Machine-learning estimates, not calculations

When a nearest-neighbor pair of a sodium atom at an interstitial site and interstitial nitrogen in w-AlN is calculated with surrogate HSE06, the energy released by the reaction N_i(-1) + Na_i(+1) → N_i–Na_i(0) is 1.24 eV.

When Sr on Si's site next to Ti on Si's site in silicon is calculated with estimated HSE06, the binding energy (positive if they attract) (between neutral defects) is 0.87 eV.

When a nearest-neighbor pair of a La atom occupying a Hf site and B on the Hf site in monoclinic HfO2 is calculated with ML-HSE06, the binding energy for all-neutral constituents is 1.98 eV.

We ran surrogate HSE06 on Hf at a site normally held by Ga with a vacancy on the N sublattice as its nearest neighbour in wurtzite GaN and found that its binding energy at E_F = mid-gap is -0.57 eV.

When substitutional P on the Ge sublattice beside C on the O site in quartz-type GeO2 is calculated with estimated HSE06, the binding energy (positive if they attract) (between neutral defects) is 2.67 eV.

When a complex of a F atom occupying a Si site and substitutional O on the C sublattice in 3C-SiC is calculated with ML-estimated HSE06, the binding energy (positive if they attract) (F_Si(+1) + O_C(+2) → F_Si–O_C(+3)) is 1.04 eV.

When one Li atom in place of a host Al atom directly beside Cd on the Al sublattice in α-Al2O3 is calculated with ML-estimated HSE06, the binding energy of the 0 complex is 0.78 eV.

We ran ML-predicted HSE06 on a single Hf atom replacing Zn with a single Zn interstitial as its nearest neighbour in B4 ZnO and found that its pair binding energy (Hf_Zn(+2) + Zn_i(+2) → Hf_Zn–Zn_i(+4)) is -1.75 eV.

We ran ML-HSE06 on the Li_Si-P_Si complex in α-quartz SiO2 and found that its binding energy (positive if they attract) (Li_Si(0) + P_Si(+1) → Li_Si–P_Si(+1)) is 1.31 eV.

When the Zr_O substitutional defect adjacent to B occupying one Zr site in monoclinic ZrO2 is calculated with ML-predicted HSE06, the binding energy (positive if they attract) (Fermi level at mid-gap) is 4.03 eV.

We ran ML-predicted HSE06 on Cd on Zn's site next to Si on Zn's site in crystalline InGaZnO4, with Ga and Zn ordered in rows and found that its binding energy (positive if they attract) (between neutral defects) is 0.15 eV.

When a single F atom replacing As paired with one C atom in place of a host As atom at nearest-neighbour distance in ZB GaAs is calculated with ML-HSE06, the neutral-state association energy is 1.18 eV.